formula & symmetry & system & functional & remark & result \\
\hline
monoclinic Fe$_{5}$Ni$_{6}$Si & C2/m & (1 0 0) surface & ML-r²SCAN & - & E$_{vac}$ − E$_{F}$ 4.59 eV \\
cubic Si$_{28}$C$_{3}$N & I-43m & - & ML-r²SCAN & - & shear modulus 68 GPa \\
C3W & Immm & (112) surface & ML-r²SCAN & - & E$_{vac}$ − E$_{F}$ 4.64 eV \\
a-Ag$_{0.69}$Ga$_{0.31}$ & - & - & ML-r2SCAN with HSE06's shift & a learned potential made the glass; this method failed a lab check & estimated E$_{g}$ (Tauc) 1.84 eV \\